Estimated by a model fitted to DFT

## m-HfO<sub>2</sub>, interstitial vanadium atom neighboring a substitutional P impurity at the Hf site
surrogate HSE06 results
binding energy E<sub>b</sub> (P<sub>Hf</sub>′′′ + vanadium<sub>i</sub><sup>×</sup> → (P<sub>Hf</sub>–vanadium<sub>i</sub>)′′′, positive = bound): 2.21 eV

## wurtzite AlN (P63mc), extra H atom between lattice sites directly beside C on the Al sublattice
ML-predicted HSE06 results
remark: shallow levels aren't counted
ε(-2/-4) referenced to the valence band edge: 5.55 eV

## monoclinic ZrO2, complex of substitutional Na on the Zr site and the Nb-on-Zr substitution at nearest-neighbour separation
ML-HSE06 results
remark: shallow levels aren't counted
+2/0 level below the conduction band minimum: 4.65 eV

## cubic Y2O3, Na_Y-Ti_Y pair
ML-estimated HSE06 results
remark: shallow levels aren't counted
location of ε(+1/0) above the valence band edge: 0.82 eV